{"formula": "amorphous Fe75Zr17Al8 oxide", "xc": "ML-r2SCAN meta-GGA", "remark": "a learned potential made the glass", "static dielectric constant": 16.5}
{"formula": "amorphous Hf61Ti39 oxynitride with 48% N", "xc": "ML-r2SCAN meta-GGA", "remark": "a learned potential made the glass", "static dielectric constant": 28.4}
{"formula": "melt-quenched amorphous AgGeTeS (atomic ratio Ag:Ge:Te:S = 27:35:7:31)", "xc": "ML-r2SCAN meta-GGA", "remark": "a learned potential made the glass", "static dielectric constant": 22.5}
{"formula": "amorphous In56Si33Ga11 oxide", "xc": "ML-r2SCAN meta-GGA", "remark": "a learned potential made the glass", "static dielectric constant": 11.0}
{"formula": "melt-quenched amorphous InGeSeS (atomic ratio In:Ge:Se:S = 18:40:11:31)", "xc": "ML-r2SCAN meta-GGA", "remark": "a learned potential made the glass", "static dielectric constant": 24.9}
{"formula": "melt-quenched amorphous HfInS (atomic ratio Hf:In:S = 18:17:65)", "xc": "ML-r2SCAN meta-GGA", "remark": "a learned potential made the glass", "static dielectric constant": 17.2}
{"formula": "melt-quenched amorphous GaGeSeS (atomic ratio Ga:Ge:Se:S = 13:33:47:7)", "xc": "ML-r2SCAN meta-GGA", "remark": "a learned potential made the glass", "static dielectric constant": 16.8}
{"formula": "melt-quenched amorphous Sn–Zn–Ga–Hf–O (13.2 at.% Sn, 9.4 at.% Zn, 7.5 at.% Ga, 7.5 at.% Hf and 62.3 at.% O)", "xc": "ML-r2SCAN meta-GGA", "remark": "a learned potential made the glass", "static dielectric constant": 15.0}